La(111) on ThO2(110) (fluorite structure) | ML-r2SCAN+rVV10 (remark: this method failed a lab check) | reversible work per unit area to separate the interface into two free surfaces: 1.4 J/m^2
cubic Al (No. 227), dilute limit of Cu doping | ML-r²SCAN | solution enthalpy referenced to the pure solute element: -0.2 eV